Estimated by a model fitted to DFT

Calculations on the K_Hf substitutional defect and the K-on-Hf substitution side by side in polar orthorhombic HfO2 with ML-estimated HSE06 (remark: shallow levels aren't counted) yield a -4/-6 level, VBM-referenced of 2.52 eV.